compound, space group, case, theory, remark, result
a-Al0.9Sn0.1O1.13P0.28 gate dielectric on GaN, -, -, ML-r2SCAN with hybrid band edges, a learned potential made the glass; this method failed a lab check, electron barrier 2.02 eV
FeNi on amorphous HfO2, -, -, ML-r²SCAN, a learned potential made the glass, unrelaxed work of separation 2.00 J/m²
V2MoGe6, C222, -, ML-r²SCAN, -, energy of formation -0.11 eV/atom
I4/mmm Sr2ZnN2(001) on Pnnm RuAs2(001), -, -, ML-r2SCAN+rVV10 with HSE06 band edges, -, valence offset (film less substrate) -0.24 eV
sodium chromium selenide NaCr5Se8, "C2/m, #12", -, ML-r²SCAN, -, bulk modulus 51.2 GPa
lanthanum praseodymium aluminum nitride LaPr2AlN4, "Ima2, #46", -, ML-r2SCAN+rVV10, -, shear modulus 60 GPa
Ca-Ta-Sn compound CaTa2Sn2, "I4/mmm, #139", -, ML-PBEsol+SOC, -, phonon-limited resistivity at 300 K 44.4 μΩ cm
Sc2Si3Pt15, Pm-3m, "neutral Pt vacancy, Pt-rich", ML-r²SCAN, -, defect formation energy 0.89 eV
non-crystalline WSeS (atomic ratio W:Se:S = 3:6:91), -, -, ML-r2SCAN+rVV10, a learned potential made the glass, density 2.29 g/cm³
rubidium scandium mercury chloride Rb7Sc2Hg2Cl17, "R-3c, #167", -, ML-r2SCAN+rVV10, -, hole mass 5.2 m_e
ordered Cu3Sn0.125Ge0.875Te, "P63mc, #186", -, ML-HSE, -, predicted band gap 0.03 eV
β-AlInxGa1−xO3 (x = 0.25)–β-Al1.25In0.25Ga0.5O3 heterointerface on a (−201) β-Al0.75In0.5Ga0.75O3 substrate, -, -, an ML model of a dielectric-dependent hybrid+SOC, this method failed a lab check, electron barrier from the first layer into the second 0.12 eV